Estimates, from a fitted model

# ML-estimated bulk modulus [GPa]; ML-estimated Debye temperature [K]; ML-estimated melting temperature [K]; ML-estimated enthalpy of formation [eV/atom]
B₄Rh (P6₃/mmc, No. 194) | 243 713 1787 -0.20
CeAg₈Te₆ | 46.7 150 1155 -0.39
In₀.₃₇₇₃P₀.₁₆₁₇Nb₃Te₄ | 75 215 1641 -0.57
BaCaAsF | 43.6 272 1592 -2.4
Na2SbO4 | 64 401 1277 -1.8
YScTa₂O₈ | 178 462 2191 -3.5
Ho₂Ti₂S₇ (Fd3̄m, No. 227) | 87 327 1570 -1.8
Zr₉SiMo₄ | 130 272 1829 -0.29
Ca(RuP₃)₄ | 172 584 1652 -0.63
Sc₀.₉₁Zr₀.₀₉F₃.₁ | 64 461 1630 -4.2
CaPdSn | 73 239 1396 -0.8
Co₂Er₂Pb | 82 219 1340 -0.37
Mn₂O₅Sm | 156 497 1914 -2.6
Bi₂S₂Se | 43.2 191 988 -0.32
Li4CuO6 | 69 528 942 -1.4
V2H | 175 523 1601 -0.13
MgP₆Mo₂Ni₂ | 149 458 1465 -0.55
Ba₂LaTaI₆ | 21.4 123 1153 -1.6
Ba₂CrReO₆ | 160 421 2047 -2.6
Gd₃Al₁₉Pd₅ | 99 398 1450 -0.60
CeSc₄Sb₁₂ | 63 240 1325 -0.67
NRuO₃ | 57 339 698 -0.44
Ir0.42Co0.58O2 | 215 462 1401 -1.0
C3Ta2 (I-43d) | 314 603 3187 -0.48
Ba₉Ga₂Cu₆As₁₂ | 50 242 1428 -0.9
Zn₂H₃BrO₃ | 31.7 259 816 -1.3
BaFe₂C₉ (P6/mmm, No. 191) | 111 468 1917 0.08
Co₃H₈Na₂O₁₆Si₈ | 45.2 435 867 -2.0
Fe₃.₁Co₀.₉ | 166 458 1706 -0.05
BiN | 76 239 1049 0.37
NdCl₃O₉ (P2₁/c, No. 14) | 31.5 262 553 -0.75
Rb₀.₉₅Tl₀.₀₅NbWO₆ | 87 338 1515 -2.5